# Estimates from a network trained on simulations for known or invented materials (not calculations)

Q: What does ML-r2SCAN+rVV10 give for C6F16GaNO (P2_1)?
A: The electron effective mass is 5.0 m_0.

Task: estimate the ML-DFT-r2SCAN result for BaIr4S8 (Pmma).
Answer: electron effective mass 1.28 m_0